Properties predicted by machine learning for possibly hypothetical materials

We ran ML-r2SCAN meta-GGA on Ca on amorphous Al2O3 with 7 O/nm² between them (remark: a learned potential made the glass) and found that its unrelaxed work of separation is 2.48 J/m^2.

When crystalline HfTaN$_2$ on top of a-Al$_2$O$_3$, interfacial oxygen 4.5 nm⁻² is calculated with ML-r2SCAN meta-GGA (remark: a learned potential made the glass), the unrelaxed work of separation is 4.54 J/m^2.

When crystalline Zr$_3$WN$_4$ on top of a-Al$_2$O$_3$, interfacial oxygen 4.5 nm⁻² is calculated with ML-r2SCAN meta-GGA (remark: a learned potential made the glass), the unrelaxed work of separation is 4.43 J/m^2.

We ran ML-r2SCAN meta-GGA on crystalline AlBeN$_2$ on top of a-Al$_2$O$_3$, interfacial oxygen 7 nm⁻² (remark: a learned potential made the glass) and found that its unrelaxed work of separation is 2.83 J/m^2.

When Bi3Cu on amorphous SiO2 is calculated with ML-r2SCAN meta-GGA (remark: a learned potential made the glass), the unrelaxed work of separation is 0.04 J/m^2.

We ran ML-r2SCAN meta-GGA on largely disordered Be$_3$Ni on top of a-Al$_2$O$_3$ (remark: a learned potential made the glass) and found that its unrelaxed work of separation is 2.95 J/m^2.

When Zn$_3$Al on top of a-Al$_2$O$_3$, interfacial oxygen 7 nm⁻² is calculated with ML-r2SCAN meta-GGA (remark: a learned potential made the glass), the unrelaxed work of separation is 3.43 J/m^2.

When Ga3Cr on amorphous ZrO2 is calculated with ML-r2SCAN meta-GGA (remark: a learned potential made the glass), the unrelaxed work of separation is 0.86 J/m^2.

We ran ML-r2SCAN meta-GGA on BaOs on top of a-ZrO$_2$ (remark: a learned potential made the glass) and found that its unrelaxed work of separation is 2.29 J/m^2.

When crystalline Sc3Mo on amorphous HfSiO4 is calculated with ML-r2SCAN meta-GGA (remark: a learned potential made the glass), the unrelaxed work of separation is 3.68 J/m^2.

When Tl$_3$Pt on top of a-HfO$_2$ is calculated with ML-r2SCAN meta-GGA (remark: a learned potential made the glass), the unrelaxed work of separation is 0.33 J/m^2.

We ran ML-r2SCAN meta-GGA on crystalline Fe on top of a-HfO$_2$ (remark: a learned potential made the glass) and found that its unrelaxed work of separation is 2.09 J/m^2.

When crystalline Ta$_3$WN$_4$ on top of a-HfO$_2$ is calculated with ML-r2SCAN meta-GGA (remark: a learned potential made the glass), the unrelaxed work of separation is 1.31 J/m^2.

We ran ML-r2SCAN meta-GGA on Y$_3$Sc on top of a-HfO$_2$ (remark: a learned potential made the glass) and found that its unrelaxed work of separation is 4.10 J/m^2.

When crystalline IrC on amorphous HfO2 with 7 O/nm² between them is calculated with ML-r2SCAN meta-GGA (remark: a learned potential made the glass), the unrelaxed work of separation is 2.59 J/m^2.

When W$_3$Cr on top of a-HfO$_2$, interfacial oxygen 4.5 nm⁻² is calculated with ML-r2SCAN meta-GGA (remark: a learned potential made the glass), the unrelaxed work of separation is 3.15 J/m^2.

When Ba$_3$Cd on top of a-ZrO$_2$ is calculated with ML-r2SCAN meta-GGA (remark: a learned potential made the glass), the unrelaxed work of separation is 2.83 J/m^2.

We ran ML-r2SCAN meta-GGA on a crystalline NbIrN2 electrode on ZrO2 (remark: a learned potential made the glass) and found that its unrelaxed work of separation is 2.34 J/m^2.

When largely disordered RuSr on top of a-ZrO$_2$ is calculated with ML-r2SCAN meta-GGA (remark: a learned potential made the glass), the unrelaxed work of separation is 3.66 J/m^2.

We ran ML-r2SCAN meta-GGA on Hf$_3$Au on top of a-ZrO$_2$, interfacial oxygen 7 nm⁻² (remark: a learned potential made the glass) and found that its unrelaxed work of separation is 3.91 J/m^2.

When crystalline Nb$_3$TiC$_4$ on top of a-HfO$_2$ is calculated with ML-r2SCAN meta-GGA (remark: a learned potential made the glass), the unrelaxed work of separation is 1.55 J/m^2.

When crystalline Ag$_3$Pt on top of a-Al$_2$O$_3$ is calculated with ML-r2SCAN meta-GGA (remark: a learned potential made the glass), the unrelaxed work of separation is 0.72 J/m^2.

When La$_3$Lu on top of a-Al$_2$O$_3$ is calculated with ML-r2SCAN meta-GGA (remark: a learned potential made the glass), the unrelaxed work of separation is 3.45 J/m^2.

When Y3Mg on amorphous HfO2 is calculated with ML-r2SCAN meta-GGA (remark: a learned potential made the glass), the unrelaxed work of separation is 3.58 J/m^2.